As discussed, the ML-estimated refractive index of Na₂CrH₂O₅ is 1.87.
As discussed, the ML-estimated bulk modulus of SiSn2 is 66 GPa.